Properties predicted by machine learning for materials that may not exist:

When Cr24Ag8Se5S35 (C2/m) is calculated with ML-r2SCAN and HSE06, the static dielectric constant κ is 12.5.
We ran ML-r2SCAN and r2SCAN+rVV10 on orthorhombic Rb2KAlP2 (Ibam, no. 72) and found that its static dielectric constant κ is 10.3.
When BiNiF5 (C2/c) is calculated with ML-r2SCAN+U and HSE06, the static dielectric constant κ is 11.2.
We ran ML-r2SCAN+rVV10 on orthorhombic Cs2Mg3Te4 (C222, no. 21) and found that its static dielectric constant κ is 8.3.
We ran ML-DFT-r2SCAN on TlBi3O4Cl2 (Amm2) and found that its static dielectric constant κ is 43.7.
We ran ML-r2SCAN and r2SCAN+rVV10 on monoclinic C16H26NiO2S4 (C2/c, no. 15) and found that its static dielectric constant κ is 3.97.
When triclinic Rb3RuO3 (P1, no. 1) is calculated with ML-r2SCAN+U and HSE06, the static dielectric constant κ is 8.3.
When orthorhombic Al2Si2O7 (Pnma, no. 62) is calculated with ML-DFT-r2SCAN, the static dielectric constant κ is 6.11.
We ran ML-DFT-r2SCAN on NaCe6Cu3Ge2S16 (P-1) and found that its static dielectric constant κ is 17.6.
We ran ML-PBEsol+U on VFeCuP3S9 (P63mc) and found that its static dielectric constant κ is 11.7.
We ran ML-r2SCAN and r2SCAN+rVV10 on monoclinic MgSn24S53 (Cm, no. 8) and found that its static dielectric constant κ is 12.2.
When rhombohedral NdGaFe3O7 (R-3c, no. 167) is calculated with ML-r2SCANh, the static dielectric constant κ is 25.0.
We ran ML-r2SCAN+U+rVV10 and HSE06 on VC2O4·2H2O (C2/c) and found that its static dielectric constant κ is 4.93.
When hexagonal La3AgO6 (P-6m2, no. 187) is calculated with ML-DFT-r2SCAN, the static dielectric constant κ is 16.5.
We ran ML-DFT-r2SCAN on triclinic Na2Mn2H9IrPd (P-1, no. 2) and found that its static dielectric constant κ is 12.8.
When monoclinic Er2SiO5 (C2/c, no. 15) is calculated with ML-r2SCANh, the static dielectric constant κ is 10.4.
When trigonal MgGeSe2 (P3m1, no. 156) is calculated with ML-r2SCAN and r2SCAN+rVV10, the static dielectric constant κ is 27.6.
We ran ML-DFT-r2SCAN on AgBSeS (R3c) and found that its static dielectric constant κ is 7.3.
We ran ML-DFT-r2SCAN on triclinic TiTe7Se8O32 (P1, no. 1) and found that its static dielectric constant κ is 19.7.
We ran ML-DFT-r2SCAN on Al4Ni2SnSe2S6 (P21) and found that its static dielectric constant κ is 13.5.
When rhombohedral Sr9As4S15 (R3m, no. 160) is calculated with ML-r2SCAN and r2SCAN+rVV10, the static dielectric constant κ is 10.5.
When orthorhombic Gd2Cr15Te4Se15O36 (Cmmm, no. 65) is calculated with ML-r2SCAN and HSE06, the static dielectric constant κ is 11.1.
We ran ML-DFT-r2SCAN on Ni2MgSiSeS3 (Cm) and found that its static dielectric constant κ is 10.6.
We ran ML-DFT-r2SCAN on cubic Ba2AuScO6 (Fm-3m, no. 225) and found that its static dielectric constant κ is 22.8.